Output of a DFT surrogate for real and hypothetical materials (not simulated directly)

Crystal  Space group  System  Theory  Result
C11H10N4O3S2  No. 2  -  ML-r2SCAN+rVV10  formation enthalpy -0.1 eV/atom
HfCuGa intermetallic  No. 62  (101) surface  ML-r²SCAN  work function Φ 4.2 eV
lithium niobium sulfide (Li2NbS2)  No. 62  -  ML-r2SCAN+rVV10  formation enthalpy -1.3 eV/atom
Ru(Ni) alloy at 650 K  -  -  ML-r²SCAN  GB segregation free energy -0.4 eV